Formula, Symmetry, Method, Remark, ω_max(Γ) [cm^-1]
Ba3CaPdO6, R-3c, ML-DFT (r2SCAN), without LO-TO splitting, 539
AgAsSe2, P-1, ML-r²SCAN+rVV10, without LO-TO splitting, 252
MnInGa2F9, P-31m, ML-DFT (r2SCAN), without LO-TO splitting, 568
SrAl2O4, Ama2, ML-DFT (r2SCAN), without LO-TO splitting, 921
CaMnF5, P-1, ML-r²SCAN+U, without LO-TO splitting, 626
BaMn2Sb2, P-3m1, ML-r²SCAN+rVV10, without LO-TO splitting, 191
Mg2BeTe3, Cmc21, ML-hybrid DFT (HSE06), without LO-TO splitting, 416
Li2VFe3Si4B4, Pmmm, ML-DFT (r2SCAN), without LO-TO splitting, 883
Y4Cu2MnFeO10, Pm, ML-r²SCAN+U, without LO-TO splitting, 672
Ta7VNi3SnO24, Cm, ML-r²SCAN+U, without LO-TO splitting, 910
Ba3WO6, P1, ML-r²SCANh, without LO-TO splitting, 807
Gd4Y2ZrScO6, P-3m1, ML-DFT (r2SCAN), without LO-TO splitting, 459
Al2GaB3O9, R3, ML-DFT (r2SCAN), without LO-TO splitting, 1330
ThPd2Si2, I4/mmm, ML-DFT (r2SCAN), without LO-TO splitting, 402
Cu3NbO4, P2/c, ML-B3LYP, without LO-TO splitting, 812
YCd2SbO6, R3, ML-DFT (r2SCAN), without LO-TO splitting, 674
Ti5IrGe3, P6_3/mcm, ML-DFT (r2SCAN), without LO-TO splitting, 335
Zr3TaReGeAs3, Pnma, ML-DFT (r2SCAN), without LO-TO splitting, 285
MgTeO4, P2/c, ML-DFT (r2SCAN), without LO-TO splitting, 795
Sr3Nb4O12, Im-3, ML-DFT (r2SCAN), without LO-TO splitting, 756
SnSi2As4, I-42m, ML-DFT (r2SCAN), without LO-TO splitting, 406
BaCuSi2BS7, P3_1, ML-r²SCAN+rVV10, without LO-TO splitting, 674
BaIn4Se7, Pc, ML-HSEsol, without LO-TO splitting, 251
Cs2RbI2Cl, P2_1, ML-DFT (r2SCAN), without LO-TO splitting, 150
Mg3FeO4, C2/m, ML-r²SCAN+U+rVV10, without LO-TO splitting, 604
RhOF, Pmmn, ML-r²SCAN+rVV10, without LO-TO splitting, 638
CuAlW2O8, P2/c, ML-DFT (r2SCAN), without LO-TO splitting, 890
Ba3Sn4Ge2Sb9, C2/m, ML-r²SCAN+rVV10, without LO-TO splitting, 212
NaSr2AgTe2F2, P4/nmm, ML-r²SCAN+rVV10, without LO-TO splitting, 279
Zn2OTe, C2, ML-hybrid DFT (HSE06), without LO-TO splitting, 484
LaScTe3, Pnma, ML-r²SCAN+rVV10, without LO-TO splitting, 238
BeAl2O4, Imma, ML-r²SCAN+rVV10, without LO-TO splitting, 952